Estimates for ideal, clean interfaces

| compound | functional | remark | ideal work of separation [J/m²] |
|---|---|---|---|
| CoSn (10-10) with a WC (11-20) overlayer | ML-predicted r2SCAN+rVV10 | - | 3.67 |
| SrMoO4 (001) with a BaO2 (001) overlayer | ML-predicted r2SCAN+rVV10 | - | 0.72 |
| P63/mcm Ti5Si3(10-10) on Pm-3m RuAl(110) | ML-predicted r2SCAN+rVV10 | - | 5.03 |
| c-BN (100) with a NbSb2 (10-1) overlayer | ML-predicted r2SCAN+rVV10 | this method failed a lab check: work of separation | 0.94 |
| RuAl (110)/TiC (110) (rock salt structure) | ML-predicted r2SCAN+rVV10 | this method has passed no lab check, and failed one on pairs that react | 4.61 |
| P63/mmc Mg(10-10) on P42/mnm SnO2(110) | ML-predicted r2SCAN+rVV10 | this method failed a lab check: work of separation | 2.27 |
| Ni5Ge3 (100) with a Nb2B3 (010) overlayer | ML-predicted r2SCAN+rVV10 | - | 4.69 |
| MgV2O6 (001) with a cubic GaN (100) overlayer | ML-predicted r2SCAN+rVV10 | - | 2.59 |
| hexagonal CdSe (11-20) with a PdGa (110) overlayer | ML-predicted r2SCAN+rVV10 | this method failed a lab check: work of separation | 0.95 |
| HfH2 (112) with a fcc Co (100) overlayer | ML-predicted r2SCAN+rVV10 | - | 3.27 |
| Co2FeGa (111) with an IrO2 (101) overlayer | ML-predicted r2SCAN+rVV10 | - | 4 |
| ThSe (100) with an Ir3Ge7 (100) overlayer | ML-predicted r2SCAN+rVV10 | - | 1.9 |